Estimates for ideal, clean interfaces

| Formula | Method | Remark | Work of separation [J/m²] |
|---|---|---|---|
| ZrTe(10-10) [P-6m2]/Cd(10-10) [P6_3/mmc] | ML-estimated r²SCAN+rVV10 | - | 0.6 |
| Ta2N(0001) [P-31m]/ScPt(110) [Pm-3m] | ML-estimated r²SCAN+rVV10 | - | 3.7 |
| Cmcm Gd3NbO7(111) on Pnnm FeAs2(010) | ML-estimated r²SCAN+rVV10 | - | 0.8 |
| Y(0001)/quartz-structured SiO2(0001) interface | ML-estimated r²SCAN+rVV10 | this method failed a lab check: a work of adhesion's change between two substrates | 0.4 |
| Fm-3m BaF2(110) on R-3m NaHF2(11-20) | ML-estimated r²SCAN+rVV10 | - | 0.6 |
| Co2MnSi(110) [Fm-3m]/Rh2P(100) [Fm-3m] | ML-estimated r²SCAN+rVV10 | - | 4.5 |
| Im-3m Na(110) on Pm-3m RuAl(110) | ML-estimated r²SCAN+rVV10 | - | 1.5 |
| HfB2(10-11) [P6/mmm]/In(110) [I4/mmm] | ML-estimated r²SCAN+rVV10 | - | 1.8 |
| PtGe2(101) [Pnnm]/ZrSe3(001) [P2_1/m] | ML-estimated r²SCAN+rVV10 | this method failed a lab check: work of separation | 0.6 |
| Al(111)/SrMoO3(110) interface | ML-estimated r²SCAN+rVV10 | this method has passed no lab check, and failed one on pairs that react | 1.7 |
| ErSb(100) [Fm-3m]/Ta(110) [Im-3m] | ML-estimated r²SCAN+rVV10 | - | 2.5 |
| Cr3Si(100) [Pm-3n]/Ni3Se2(01-12) [R32] | ML-estimated r²SCAN+rVV10 | - | 3 |
| LaSF(001) [P4/nmm]/BaSrTi2O6(110) [I4mm] [perovskite (100)] | ML-estimated r²SCAN+rVV10 | - | 0.9 |
| CuAl(10-1) [C2/m]/PdSi(101) [Pnma] | ML-estimated r²SCAN+rVV10 | - | 2.7 |
| NiGe(011) [Pnma]/Nb5Si3(110) [I4/mcm] | ML-estimated r²SCAN+rVV10 | - | 3.4 |
| Ga(001) [Cmce]/Cu3Al(100) [Pmmn] | ML-estimated r²SCAN+rVV10 | - | 2.2 |
| I4/mcm TiSb2(112) on Cmc21 Al4CO4(010) | ML-estimated r²SCAN+rVV10 | this method failed a lab check: work of separation | 1.1 |
| P42/mnm TaO2(110) on Fd-3m C(110) | ML-estimated r²SCAN+rVV10 | this method failed a lab check: work of separation | 2.3 |
| Fm-3m VN(100) on Im-3m Ta(110) | ML-estimated r²SCAN+rVV10 | - | 3.7 |
| Zr(0001)/LaInO3(001) interface | ML-estimated r²SCAN+rVV10 | this method failed a lab check: a work of adhesion's change between two substrates | 3.9 |
| PdSb2(111) [Pa-3]/MgB2(0001) [P6/mmm] | ML-estimated r²SCAN+rVV10 | - | 2.6 |
| YB12(110) [Fm-3m]/BaZrO3(100) [Pm-3m] | ML-estimated r²SCAN+rVV10 | this method failed a lab check: work of separation | 1.8 |
| MgAg(111) [Pm-3m]/Mo(111) [Im-3m] | ML-estimated r²SCAN+rVV10 | - | 3.7 |
| NbIr3(111) [Pm-3m]/AlInN2(010) [Pmc2_1] [wurtzite (10-10)] | ML-estimated r²SCAN+rVV10 | this method failed a lab check: work of separation | 2.8 |
| Cu2HgSiS4(010) [Pmn2_1]/ZnSiN2(100) [Pna2_1] | ML-estimated r²SCAN+rVV10 | - | 1 |
| TbHg(100) [Pm-3m]/Te(10-10) [P3_121] | ML-estimated r²SCAN+rVV10 | this method failed a lab check: work of separation | 3 |
| TmTl(110) [Pm-3m]/ZnSiO3(100) [C2/c] | ML-estimated r²SCAN+rVV10 | this method failed a lab check: work of separation | 2.4 |
| P4132 Nb3Al2C(100) on Pm-3m ZrRu(100) | ML-estimated r²SCAN+rVV10 | - | 5.2 |
| LaAsTe(001) [Pnma]/AlAs(100) [F-43m] | ML-estimated r²SCAN+rVV10 | - | 1.2 |
| MoP2(010) [Cmc2_1]/V2C(010) [Pbcn] | ML-estimated r²SCAN+rVV10 | - | 3 |
| BaF2(111) [Fm-3m]/CuI(111)B [F-43m] | ML-estimated r²SCAN+rVV10 | - | 0.2 |
| WC(11-20) [P-6m2]/RuAl(100) [Pm-3m] | ML-estimated r²SCAN+rVV10 | - | 5.4 |